1. SrBa₃Te₂O₁₀ [Pnma]: ML-r²SCAN shear modulus of elasticity 45.4 GPa